A fitted model's guesses for materials that may not exist:

ML-HSE06+SOC run on ZnxCd1−xSe (x = 0.1875)–Cd0.875Mg0.125S0.3125Se0.6875 heterointerface, (110) orientation, at the in-plane lattice constant of ZnTe finished: estimated band gap of the second layer = 1.71 eV